These calculated values have been blurred a little, so none is exact

SiC [F-43m], S migration by the interstitial mechanism, 3C, charge +2 / approximate r2SCAN / migration enthalpy (in all three dimensions) 2.25 eV